Machine-learning estimates for real and hypothetical materials

Within ML-DFT (r2SCAN), V2B3 on BAs(110) is found to have an interface energy of 2.22 J/m².

Within ML-r²SCAN+rVV10, amorphous Ge0.46Nb0.43Zn0.11Ox (remark: a learned potential made the glass) is found to have a density of 4.14 g/cm³.